Machine-learning estimates, not calculations

[ML-r2SCAN+rVV10] Cu₃Au (111) on top of C49-type TiSi₂ (001) (remark: this method has passed no lab check, and failed one on pairs that react): work of separation (WoS) = 2.82 J m-2
[ML-r2SCAN+rVV10] P6₃/mmc Cr₂AlC (0001) covered by R3̄m PtCoO₂ (0001): work of interfacial separation = 7.48 J m-2
[ML-r2SCAN+rVV10] I4̄2d ZnSnSb₂ (100) covered by Pm3̄m YAg (100) (remark: this method failed a lab check: work of separation): work of interfacial separation = 2.11 J m-2
[ML-r2SCAN+rVV10] I4/mmm In(001) on I4/mmm Gd2BiO2(101): work of interfacial separation = 0.72 J m-2
[ML-r2SCAN+rVV10] I4/mcm Ta₂Ni (211) covered by P4/mmm NbIr (101): work of interfacial separation = 5.16 J m-2
[ML-r2SCAN+rVV10] Fm3̄m Fe₃Al (100) covered by Cmcm Y₃Ge₄ (001): work of interfacial separation = 2.72 J m-2
[ML-r2SCAN+rVV10] Fd3̄m Mg₂GeO₄ (110) covered by Cmc2₁ BaZnF₄ (010): work of interfacial separation = 1.07 J m-2
[ML-r2SCAN+rVV10] Im3̄m Fe (110) covered by Pmmn CuTe (001): work of interfacial separation = 1.5 J m-2
[ML-r2SCAN+rVV10] R3̄m NaYS₂ (0001) covered by Pm3̄n V₃Sn (111) (remark: this method failed a lab check: work of separation): work of interfacial separation = 1.08 J m-2
[ML-r2SCAN+rVV10] Pnma BaCl₂ (001) covered by Pnma SnSe (100): work of interfacial separation = 0.33 J m-2
[ML-r2SCAN+rVV10] Fm-3m Rb2TeCl6(100) on I222 Ag2BaSnSe4(001): work of interfacial separation = 0.37 J m-2
[ML-r2SCAN+rVV10] P6₃/mmc Ti (101̄0) covered by Fm3̄m Co (110): work of interfacial separation = 5.39 J m-2
[ML-r2SCAN+rVV10] AgMg(110) on WO3(010) (monoclinic tungsten trioxide structure) (remark: this method failed a lab check: a work of adhesion's change between two substrates): work of separation (WoS) = 1.28 J m-2
[ML-r2SCAN+rVV10] I4/mmm WSi2(001) on Cmcm NaAlF4(010) (remark: this method failed a lab check: work of separation): work of interfacial separation = 0.23 J m-2
[ML-r2SCAN+rVV10] P6₃/mmc Pt₂B (101̄0) covered by P6₃/mmc Ti₂GaN (0001): work of interfacial separation = 5.64 J m-2
[ML-r2SCAN+rVV10] P6/mmm HfB2(11-20) on P4/nmm WO3(001) (remark: this method failed a lab check: work of separation): work of interfacial separation = 2.36 J m-2